Nd2Ta3V3O18 (P1), N on O's site, in the growth that favours it most / ML-r2SCAN with HSE06 band edges (remark: further charges may be stable) / defect formation energy with EF halfway between the VBM and CBM 3.64 eV
YPO4 (I41/amd), Mg on Y's site, in the growth that favours it most / ML-r2SCAN with HSE06 band edges (remark: further charges may be stable) / defect formation energy with EF halfway between the VBM and CBM -0.41 eV
Mg3ZnS4 (P-43m), Zn monovacancy, Δμ at the growth limit of lowest defect ΔHf / ML-r2SCAN+rVV10 with HSE06 band edges (remark: further charges may be stable) / defect formation energy with EF halfway between the VBM and CBM 2.12 eV
Cd4ZnS5 (I-4), Zn monovacancy, Δμ at the growth limit of lowest defect ΔHf / ML-r2SCAN with HSE06 band edges (remark: further charges may be stable) / defect formation energy with EF halfway between the VBM and CBM 2.07 eV
La3Au3Bi4 (I-43d), Lu on La's site, in the growth that favours it most / ML-r2SCAN+rVV10 with HSE06 band edges (remark: further charges may be stable) / defect formation energy with EF halfway between the VBM and CBM 0.31 eV
ZnBe4Te5 (Cmc21), Pt at an interstitial site / an ML model of the study of a defect (r2SCAN, against HSE06's band edges) (remark: further charges may be stable) / formation energy of the defect with the Fermi level at mid-gap, under growth conditions that favour it 2.09 eV
AgVO3·H2O (Pnma), Ag self-interstitial, Δμ at the growth limit of lowest defect ΔHf / ML-r2SCAN+rVV10 with HSE06 band edges (remark: further charges may be stable) / defect formation energy with EF halfway between the VBM and CBM 0.45 eV
Sr5Ga6O14 (P21/c), Mg replacing Ga, Δμ at the growth limit of lowest defect ΔHf / ML-r2SCAN with HSE06 band edges (remark: further charges may be stable) / defect formation energy with EF halfway between the VBM and CBM 0.50 eV